Compound & Space group & Case & Functional & Remark & Result \\
\hline
non-crystalline Ge26Te43Se8S23 & - & - & ML-r2SCAN+D3 & a learned potential made the glass & ΔE_form -0.06 eV atom⁻¹ \\
monoclinic Mg23As4C13BrO7 & P21 & - & ML-r2SCAN+rVV10 & - & predicted VBM–CBM gap 0.00 eV \\
non-crystalline Si0.77Y0.23O1.147N0.492 & - & - & ML-r2SCAN meta-GGA & a learned potential made the glass & ΔE_form -2.48 eV atom⁻¹ \\
monoclinic Ge(TeO3)2 & P21/c & F_Te center & ML-DD-RSH-CAM & further charges may be stable & (1+/0) level relative to the valence band maximum 2.88 eV \\
Ta3Cu/amorphous zirconia gate stack & - & - & ML-r2SCAN meta-GGA & a learned potential made the glass & unrelaxed work of separation 3.17 J/m² \\
orthorhombic SbBaSe2 & Pbcn & - & ML-r2SCAN+rVV10 & - & shear modulus G 17.7 GPa \\
hexagonal zirconium(0001)/hexagonal CaTa4O11(11-22) & - & - & ML-r2SCAN+rVV10 & this method failed a lab check & ideal work of separation (W_sep) 2.54 J/m² \\
trigonal BaMgO2 & P3121 & Ba_Mg center, growth conditions most conducive to defect formation & ML-r2SCAN with HSE06 band edges & further charges may be stable & formation energy with the Fermi level at midgap 2.29 eV \\
Sc4SiTe4 & C2/m & - & ML-r2SCAN0 & - & ΔHf -1.35 eV atom⁻¹ \\
trigonal RhSeF(10-11) surface & P3m1 & from the bulk band edges & ML-HSE06 hybrid DFT & - & ionisation energy 6.53 eV \\
hexagonal KC6 & P63/mmc & V_K⁰ center, K-rich limit & ML-r2SCAN meta-GGA & - & formation energy E_f 0.92 eV \\
Hf5Sn3C & P63/mcm & (11-22) surface & ML-r2SCAN meta-GGA & - & H adsorption energy (r2SCAN) -1.19 eV \\
tetragonal ZrSiO4 & I41/a & Zr_i center & ML-HSE06 hybrid DFT & further charges may be stable & (1+/0) level relative to the valence band maximum 5.20 eV \\
trigonal YMg3Zn6In2Ru16 & P3m1 & - & ML-r2SCAN meta-GGA & - & ΔHf -0.05 eV atom⁻¹ \\
1L-MoSSe (S side down)/aluminum(100) & - & - & ML-r2SCAN+rVV10 & - & unrelaxed work of separation W_sep 0.49 J/m² \\
Rb3CsAg6S5 & P31m & - & ML-r2SCAN+rVV10 & - & me* 0.41 m0 \\